Surrogate-model predictions

{"compound": "α-Al2O3", "space_group": "R-3c", "system": "Ge replacing an Al atom beside a Be_Al substitution", "method": "ML-HSE06", "binding energy (positive if they attract) (Be_Al(+1) + Ge_Al(+1) → Be_Al–Ge_Al(+2)) [eV]": -0.12}